compound & space group & functional & magnetic moment [μB/atom] \\
\hline
Mg4LaO5 & P-3c1 & ML-r2SCAN & 0.000 \\
TaCa2Na3O6 & Amm2 & ML-PBEsol & 0.000 \\